Estimates, from a fitted model

Regarding F, its ML-estimated static dielectric constant ε(0) is 3.31.

Regarding NaAlGe2O6 [C2/c], its ML-estimated formation enthalpy is -2.41 eV/atom.

Regarding Cs2ZnSn2Se6, its ML-estimated band gap is 2.14 eV.

Regarding Pt4Ge [P4/nmm, No. 129], its ML-estimated Debye θ is 300 K.